Surrogate-model predictions for materials that may not exist

Task: estimate the ML-r2SCAN result for Al7Sn3Ge6 (space group C2/m, No. 12).
Answer: energy of formation 0.02 eV per atom

Q: What does ML-HSE06+D3 give for RbAgIn2Te4 (space group C2/c, No. 15)?
A: The estimated band gap is 1.56 eV.